ML-r²SCAN gives Cs2RuI2F4 (I-42d) a splitting between the top valence band and the next same-spin band of 0.25 eV.
ML-r2SCAN+rVV10 predicts that TlLaW2O8 (I-4) has a phonon band centre of 339 cm^-1.
ML-r²SCAN predicts that Na4La3YO8 (R-3m) has an Eg (r2SCAN, no SOC) of 4.3 eV.
ML-r²SCAN predicts that BaMgRuS2 (I-4m2) has a bare conduction-electron plasma energy Ep of 2.7 eV.
ML-r2SCAN+rVV10 predicts that Mg2GeTe4 (P21/m) has a formation energy with SOC of -0.5 eV per atom.
ML-r²SCAN gives MnPd9Rh2 (P4/mmm) a figure of merit ρ0λ of 9 ×10⁻¹⁶ Ω m².
ML-r2SCAN+U shifted to the HSE06 gap gives FeSi2VO6 (P2_1/c) a long-wavelength refractive index of 1.8.
ML-r2SCAN shifted to the HSE06 gap gives ZrMo2N4 (Pbcn) a refractive-index anisotropy at 589 nm of 1.0.
ML-r²SCAN gives CsHf6(CN2)2F21 (Cmce) an Eg (r2SCAN, no SOC) of 4.3 eV.
ML-r²SCAN gives RbY3Te4 (P63/mmc) a reflectance (λ = 550 nm) of 12 %.
ML-r²SCAN predicts that Ba5Ga2Ge (I4/mcm) has a lattice vibrational free energy at 298 K of -84 meV per atom.
ML-r²SCAN gives Sr2Ni2GeP (Cmc2_1) a min. plasma freq. of 0.9 eV.
ML-r2SCAN+rVV10 gives SrNiSe2 (P4/nmm) a volume-normalized absorption cross section of a small nanosphere in water (700–1350 nm) of 7.8 μm²/μm³.
ML-r2SCAN+rVV10 predicts that Cs4PbI6 (R-3c) has a TD of 110 K.
ML-r2SCAN+U shifted to the HSE06 gap predicts that Al4ZnCuO8 (Pnma) has a refractive index along the c axis at 589 nm of 1.8.
ML-r²SCAN predicts that Zr2SeZn (P4/mmm) has an electronic density of states at the Fermi level N(EF) of 0.47 per eV per atom.